Estimates for ideal, clean interfaces

{"compound": "C2/m Pt3Si(11-1) on I4/mcm Pt3Ge(101)", "method": "ML-estimated r2SCAN+rVV10", "work of separation [J m⁻²]": 3.5}
{"compound": "L12 ThRh₃ (100) on cubic ScPt₃ (100)", "method": "ML-estimated r2SCAN+rVV10", "work of separation [J m⁻²]": 5.4}
{"compound": "P-3m1 PdTe2(0001) on P213 PtAl(100)", "method": "ML-estimated r2SCAN+rVV10", "work of separation [J m⁻²]": 1.4}
{"compound": "hexagonal LiPd (101̄0) on chalcopyrite AgAlTe₂ (110)", "method": "ML-estimated r2SCAN+rVV10", "remark": "this method failed a lab check: work of separation", "work of separation [J m⁻²]": 1.5}
{"compound": "orthorhombic ZrPtGe (101) on D0a Cu₃Al (021)", "method": "ML-estimated r2SCAN+rVV10", "work of separation [J m⁻²]": 3}
{"compound": "hexagonal TaB₂ (101̄2) on FeSi-type PdGa (100)", "method": "ML-estimated r2SCAN+rVV10", "work of separation [J m⁻²]": 2.8}
{"compound": "CuAu(101) on W-ended W2B(001) (CuAl2 structure)", "method": "ML-estimated r2SCAN+rVV10", "remark": "this method has passed no lab check, and failed one on pairs that react", "work of separation [J m⁻²]": 4.2}
{"compound": "α-Ga (001) on α-Co₂Si (100)", "method": "ML-estimated r2SCAN+rVV10", "work of separation [J m⁻²]": 3.9}
{"compound": "cubic ZrRh₃ (111) on tetragonal Mo₅Si₃ (101)", "method": "ML-estimated r2SCAN+rVV10", "work of separation [J m⁻²]": 4.7}
{"compound": "TiO₂ (100) [P4₂/mnm] on SiO₂ (001) [I4̄2d]", "method": "ML-estimated r2SCAN+rVV10", "work of separation [J m⁻²]": 1.7}
{"compound": "cubic TiC (100) on cubic Ca (100)", "method": "ML-estimated r2SCAN+rVV10", "work of separation [J m⁻²]": 1.7}
{"compound": "P6/mmm TaB2(0001) on R-3 ZnSnF6(11-20)", "method": "ML-estimated r2SCAN+rVV10", "remark": "this method failed a lab check: work of separation", "work of separation [J m⁻²]": 1.8}
{"compound": "monoclinic NbTe₂ (201̄) on orthorhombic Si₂N₂O (100)", "method": "ML-estimated r2SCAN+rVV10", "remark": "this method failed a lab check: work of separation", "work of separation [J m⁻²]": 0.7}
{"compound": "Ag (111) on a CeO₂ (111) substrate", "method": "ML-estimated r2SCAN+rVV10", "remark": "this method failed a lab check: a work of adhesion's change between two substrates", "work of separation [J m⁻²]": 0.9}
{"compound": "B2 NdZn (100) on hexagonal CdSe (101̄0)", "method": "ML-estimated r2SCAN+rVV10", "remark": "this method failed a lab check: work of separation", "work of separation [J m⁻²]": 1.6}
{"compound": "cubic LaH₂ (110) on tetragonal Pt₂Si (100)", "method": "ML-estimated r2SCAN+rVV10", "work of separation [J m⁻²]": 2}
{"compound": "orthorhombic FeAl₆ (100) on cubic SrSe (100)", "method": "ML-estimated r2SCAN+rVV10", "remark": "this method failed a lab check: work of separation", "work of separation [J m⁻²]": 0.6}
{"compound": "FeB-type TiB (001) on orthorhombic Cu₂GeTe₃ (010)", "method": "ML-estimated r2SCAN+rVV10", "work of separation [J m⁻²]": 2.6}
{"compound": "α-Tl (101̄0) on cubic GaAs (100)", "method": "ML-estimated r2SCAN+rVV10", "remark": "this method failed a lab check: work of separation", "work of separation [J m⁻²]": 0.8}
{"compound": "orthorhombic CaAg (010) on tetragonal Y₂BiO₂ (101)", "method": "ML-estimated r2SCAN+rVV10", "work of separation [J m⁻²]": 1.4}
{"compound": "tetragonal Mo₂N (100) on hexagonal Hf₅Si₃ (101̄1)", "method": "ML-estimated r2SCAN+rVV10", "work of separation [J m⁻²]": 3.5}
{"compound": "cubic BeSe (110) on orthorhombic GaO₂H (100)", "method": "ML-estimated r2SCAN+rVV10", "work of separation [J m⁻²]": 0.2}
{"compound": "monoclinic TaS₃ (102̄) on tetragonal ZrH₂ (101)", "method": "ML-estimated r2SCAN+rVV10", "work of separation [J m⁻²]": 1.2}
{"compound": "tetragonal NbPd₃ (112) on hexagonal Co (0001)", "method": "ML-estimated r2SCAN+rVV10", "work of separation [J m⁻²]": 4}
{"compound": "orthorhombic Cu₂SnTe₃ (121) on orthorhombic NiSi (111)", "method": "ML-estimated r2SCAN+rVV10", "work of separation [J m⁻²]": 1.8}
{"compound": "orthorhombic AlGaN₂ (100) [wurtzite (11-20)] on orthorhombic antiperovskite Ba₃GeO (010)", "method": "ML-estimated r2SCAN+rVV10", "work of separation [J m⁻²]": 1.3}
{"compound": "rhombohedral Bi₂Se₃ (0001) on cubic CsBr (110)", "method": "ML-estimated r2SCAN+rVV10", "work of separation [J m⁻²]": 0.2}
{"compound": "FeB-type TiB (101) on cubic NbO (100)", "method": "ML-estimated r2SCAN+rVV10", "work of separation [J m⁻²]": 4.9}
{"compound": "β-Ta₂N (0001) on hexagonal ZrNi₃ (0001)", "method": "ML-estimated r2SCAN+rVV10", "work of separation [J m⁻²]": 5}
{"compound": "orthorhombic TlF₃ (010) on tetragonal MgH₂ (100)", "method": "ML-estimated r2SCAN+rVV10", "work of separation [J m⁻²]": 2.3}
{"compound": "V(110) on Si-ended Ti3SiC2(0001) (312 MAX structure)", "method": "ML-estimated r2SCAN+rVV10", "remark": "this method has passed no lab check, and failed one on pairs that react", "work of separation [J m⁻²]": 5}
{"compound": "P63/mmc Cr2AlC(0001) on I41/amd Sn(100)", "method": "ML-estimated r2SCAN+rVV10", "work of separation [J m⁻²]": 3.2}